Rough figures, taken from calculations and perturbed at random

With approximate HSE06, we obtain for the Cd_Ga-V_P complex in cubic GaP a transition level for 0/-1 relative to the VBM of 1.26 eV. Calculations on substitutional Al on the Si sublattice in α-quartz SiO2 with approximate HSE06 yield a ε(0/-1) above the valence band maximum of 1.09 eV. Calculations on yttrium replacing an aluminum atom beside substitutional nitrogen on the oxygen sublattice in α-Al2O3 with approximate HSE06 (remark: N_O–Y_Al(+4) may not be converged; the host may rearrange around N_O–Y_Al(+3); the host may rearrange around N_O–Y_Al(+4)) yield a ε(+4/+3) above the valence band maximum of 0.63 eV. Calculations on a nearest-neighbor pair of S replacing an O atom and a Lu atom occupying a Hf site in monoclinic HfO2 with approximate HSE06 (remark: the host may rearrange around Lu_Hf–S_O(+5); Lu_Hf–S_O(+5) may not be converged; a level of Lu_Hf–S_O may be missing) yield a +5/+3 level, VBM-referenced of 1.3 eV. With approximate HSE06, we obtain for the Ga-on-In substitution and Mo occupying one In site side by side in bixbyite In2O3 a transition level above valence band (+2/+1) of 2.59 eV. Calculations on a nearest-neighbor pair of a C interstitial and Sb substituting for Si in diamond cubic Si in Fd-3m with approximate HSE06 yield a E(+1/0) − E_VBM of 0.81 eV. Calculations on interstitial O paired with interstitial O in HfZrO4 in Pc (an ordered alloy) with approximate HSE06 (remark: the host may rearrange around O_i–O_i(+4); O_i–O_i(+4) may not be converged) yield a thermodynamic +4/+2 level above the valence band of 1.44 eV. Calculations on nitrogen in place of one carbon atom next to a nitrogen atom occupying a carbon site in 4H-SiC with approximate HSE06 (remark: N_C–N_C(+1) may not be converged) yield an energy of the +1/0 transition above the valence band top of 3.01 eV.